| Compound | Functional | Remark | n-type SBH [eV] |
|---|---|---|---|
| Re(0001) (P6$_{3}$/mmc) on C(110) (Fd-3m), fit 4 | ML-r2SCAN+rVV10 with HSE06 band edges | this method failed a lab check | 4.38 |
| Zn(0001) (P6$_{3}$/mmc) on GaN(110) (F-43m) | ML-r2SCAN+rVV10 with HSE06 band edges | this method failed a lab check | 0.85 |